Estimates, from a fitted model

Specification: ML-estimated Debye temperature of EuAg2GeSe4, 211 K